Rough figures, taken from calculations and perturbed at random

compound; system; functional; transition level above valence band (-2/-3) [eV]
m-HfO₂; C substituting for O neighboring Sr substituting for Hf (CO–SrHf); approximate HSE06; 4.2